Estimated by a model fitted to DFT

crystal  case  method  complex binding energy, Lu_Hf(0) + Y_Hf(0) → Lu_Hf–Y_Hf(0) [eV]
polar orthorhombic HfO2  Lu at a site normally held by Hf adjacent to Y on the Hf sublattice  surrogate HSE06  0.72